Formula & Space group & Case & Functional & Remark & Transition level above valence band (0/-1) [eV] \\
\hline
Sr$_4$Mn$_3$Bi$_5$S$_{16}$ & Cmc2$_1$, #36 & bismuth on the manganese site ($\mathrm{Bi_{Mn}}$) & ML-HSE06 & further charges may be stable & 1.02 \\